Estimated by a model fitted to DFT

Compound; Symmetry; Case; Method; Remark; Result
fluorite CaF2; -; nearest-neighbour pair of a single Ti atom replacing Ca and C at an interstitial site; ML-HSE06; shallow levels aren't counted; thermodynamic +1/0 level above the valence band 5.56 eV
tetragonal rutile SnO2; -; nearest-neighbour configuration of W occupying one Sn site and Ga occupying one Sn site; ML-estimated HSE06; -; binding energy with pair and constituents neutral 2.66 eV
zinc-blende GaAs; -; nearest-neighbor pair of an extra, interstitial Ni atom and Ca substituting for Ga; estimated HSE06; -; binding energy evaluated at the valence band's top 0.84 eV
wurtzite ZnO; P63mc; Cl_i defect and the Na-on-Zn substitution side by side; estimated HSE06; -; stabilization energy of the pair in Na_Zn(-1) + Cl_i(+1) → Na_Zn–Cl_i(0) 0.92 eV